Estimated by a model fitted to DFT

Task: estimate the ML-estimated r²SCAN+rVV10 result for the Tl (0001)–Pd2Si (11−21) interface (remark: this method has passed no lab check, and failed one on pairs that react).
Answer: work of separation 1.51 J m-2